monoclinic Y4Al2O9, Mg substituting for Y, growth conditions most conducive to defect formation
functional: ML-r²SCAN with HSE06 band edges
remark: further charges may be stable
formation energy E_f of the defect with charge -1 for a Fermi level at the top of the valence band: 3.73 eV

Ba2AlGeP [No. 11], Ge on the P site, growth conditions most conducive to defect formation
functional: ML-r²SCAN+rVV10 with HSE06 band edges
remark: further charges may be stable
formation energy E_f of the defect with charge -1 for a Fermi level at the top of the valence band: 1.21 eV

ordered AlAs0.75P0.25 [No. 215], N substituting for As, growth conditions most conducive to defect formation
functional: ML-r²SCAN with HSE06 band edges
remark: further charges may be stable
formation energy E_f of the defect with charge -1 for a Fermi level at the top of the valence band: 4.04 eV

InSiTe [No. 166], Al substituting for Te, growth conditions most conducive to defect formation
functional: ML-r²SCAN+rVV10 with HSE06 band edges
remark: further charges may be stable
formation energy E_f of the defect with charge -1 for a Fermi level at the top of the valence band: 1.97 eV

Bi2S6O21 [P-1], N on O's site, in the growth that favours it most
functional: ML-r²SCAN with HSE06 band edges
remark: further charges may be stable
formation energy E_f of the defect with charge -1 for a Fermi level at the top of the valence band: 5.12 eV

LaOBr [P4/nmm], interstitial La, in the growth that favours it most
functional: ML-r²SCAN+rVV10 with HSE06 band edges
remark: further charges may be stable
formation energy E_f of the defect with charge -1 for a Fermi level at the top of the valence band: 10.65 eV

Pr4Fe2O9 [P21/c], N on O's site, in the growth that favours it most
functional: ML-r²SCAN with HSE06 band edges
remark: further charges may be stable
formation energy E_f of the defect with charge -1 for a Fermi level at the top of the valence band: 4.32 eV

LN (LiNbO3) [No. 161], N substituting for O, growth conditions most conducive to defect formation
functional: ML-r²SCAN with HSE06 band edges
remark: further charges may be stable
formation energy E_f of the defect with charge -1 for a Fermi level at the top of the valence band: 4.79 eV

Hg3BeTe4 [No. 215], I substituting for Te, growth conditions most conducive to defect formation
functional: ML-r²SCAN+rVV10 with HSE06 band edges
remark: further charges may be stable
formation energy E_f of the defect with charge -1 for a Fermi level at the top of the valence band: 2.34 eV

ordered W0.5Mo0.5S2 [No. 38], Pm substituting for W, growth conditions most conducive to defect formation
functional: ML-r²SCAN+rVV10 with HSE06 band edges
remark: further charges may be stable
formation energy E_f of the defect with charge -1 for a Fermi level at the top of the valence band: 5.02 eV

TeS [No. 84], Te vacancy defect, growth conditions most conducive to defect formation
functional: ML-r²SCAN with HSE06 band edges
remark: further charges may be stable
formation energy E_f of the defect with charge -1 for a Fermi level at the top of the valence band: 1.88 eV

CuGa2AsS2 [No. 119], O substituting for As, growth conditions most conducive to defect formation
functional: ML-r²SCAN with HSE06 band edges
remark: further charges may be stable
formation energy E_f of the defect with charge -1 for a Fermi level at the top of the valence band: 2.71 eV

SrLa2Al2O7 [No. 15], native La interstitial, growth conditions most conducive to defect formation
functional: ML-r²SCAN with HSE06 band edges
remark: further charges may be stable
formation energy E_f of the defect with charge -1 for a Fermi level at the top of the valence band: 11.48 eV

ZnSnSbAs [No. 9], In substituting for Sb, growth conditions most conducive to defect formation
functional: ML-r²SCAN+rVV10 with HSE06 band edges
remark: further charges may be stable
formation energy E_f of the defect with charge -1 for a Fermi level at the top of the valence band: 1.56 eV

Mg3Se4 [P-421m], S on Se's site, in the growth that favours it most
functional: ML-r²SCAN+rVV10 with HSE06 band edges
remark: further charges may be stable
formation energy E_f of the defect with charge -1 for a Fermi level at the top of the valence band: 3.29 eV

tilasite (CaMg(AsO4)F), Mn substituting for Ca, growth conditions most conducive to defect formation
functional: ML-r²SCAN with HSE06 band edges
remark: further charges may be stable
formation energy E_f of the defect with charge -1 for a Fermi level at the top of the valence band: 6.81 eV

hafnium(IV) chloride (HfCl4) [No. 141], interstitial H, growth conditions most conducive to defect formation
functional: ML-r²SCAN+rVV10 with HSE06 band edges
remark: further charges may be stable
formation energy E_f of the defect with charge -1 for a Fermi level at the top of the valence band: 5.46 eV

natrotantite (Na2Ta4O11), interstitial H, growth conditions most conducive to defect formation
functional: ML-r²SCAN with HSE06 band edges
remark: further charges may be stable
formation energy E_f of the defect with charge -1 for a Fermi level at the top of the valence band: 6.00 eV

manganese tetraphosphide (MnP4) [No. 2], interstitial H, growth conditions most conducive to defect formation
functional: ML-r²SCAN with HSE06 band edges
remark: further charges may be stable
formation energy E_f of the defect with charge -1 for a Fermi level at the top of the valence band: 3.11 eV

HfMo2O8 [C2/c], P on Hf's site, in the growth that favours it most
functional: ML-r²SCAN with HSE06 band edges
remark: further charges may be stable
formation energy E_f of the defect with charge -1 for a Fermi level at the top of the valence band: 7.03 eV

Ag4Sn3Se2S6 [No. 14], S vacancy defect, growth conditions most conducive to defect formation
functional: ML-r²SCAN+rVV10 with HSE06 band edges
remark: further charges may be stable
formation energy E_f of the defect with charge -1 for a Fermi level at the top of the valence band: 2.17 eV

ordered Cd0.5Zn0.5Se [No. 8], In substituting for Cd, growth conditions most conducive to defect formation
functional: ML-r²SCAN+rVV10 with HSE06 band edges
remark: further charges may be stable
formation energy E_f of the defect with charge -1 for a Fermi level at the top of the valence band: 3.24 eV

LiNiSbS3 [No. 19], Ni on the Sb site, growth conditions most conducive to defect formation
functional: ML-r²SCAN with HSE06 band edges
remark: further charges may be stable
formation energy E_f of the defect with charge -1 for a Fermi level at the top of the valence band: 2.29 eV

Lu2TiO5 [No. 82], Mg substituting for Lu, growth conditions most conducive to defect formation
functional: ML-r²SCAN with HSE06 band edges
remark: further charges may be stable
formation energy E_f of the defect with charge -1 for a Fermi level at the top of the valence band: 3.05 eV